ML estimates.

[ML-HSE06] Cs2Li2SeS in Pmma: total magnetic moment per atom = 0.000 μB/atom
[ML-r²SCAN] IrNi3 in P4/nmm: total magnetic moment per atom = 0.475 μB/atom
[ML-r2SCANh] Mg8Hg3SnS12 in P1: total magnetic moment per atom = 0.000 μB/atom
[ML-r2SCAN+rVV10] Rb2Sc3PaSe6S2 in R3m: total magnetic moment per atom = 0.000 μB/atom
[ML-r²SCAN] Si2Mo2N5 in Fmmm: total magnetic moment per atom = 0.000 μB/atom
[ML-r²SCAN] Th2Co2AsTm in I-42d (remark: 4f moments left out): total magnetic moment per atom = 0.000 μB/atom
[ML-r2SCAN+U+rVV10] sodium indate in Cmcm: total magnetic moment per atom = 0.000 μB/atom
[ML-r²SCAN] Sc2CN3 in P-3m1: total magnetic moment per atom = 0.000 μB/atom